Learned estimates of DFT results (not calculations):

Crystal, Symmetry, Functional, Predicted energy band gap [eV]
BiSc4Se2, R-3m, ML-vdW-DF-cx, 0.00
La2PdIn, Amm2, ML-r²SCAN, 0.00
NaCdBSe3, Cc, ML-r2SCAN+rVV10, 2.34
Sc6Mg3O, R-3m, ML-r²SCAN, 0.00